Estimated by a model fitted to DFT

| Formula | Symmetry | Case | Theory | Remark | Result |
|---|---|---|---|---|---|
| periclase (MgO) | - | one F atom in place of a host O atom and one C atom in an interstitial position on neighbouring sites | ML-HSE06 | - | binding energy when E_F lies at the valence band's top -1.81 eV |
| β-Si3N4 | P63/m | Ga_N substitution next to Mn on the Si site | estimated HSE06 | - | binding energy of the complex formed via Ga_N(+1) + Mn_Si(+1) → Ga_N–Mn_Si(+2) 2.26 eV |
| silicon | - | complex of a Se atom occupying a Si site and a Be atom at an interstitial site | ML-predicted HSE06 | - | binding energy in the neutral charge state 0.87 eV |
| ZB GaAs | - | Co atom at an interstitial site beside F substituting for As | ML-predicted HSE06 | shallow levels aren't counted | +3/+1 charge-state transition energy above the VBM 0.23 eV |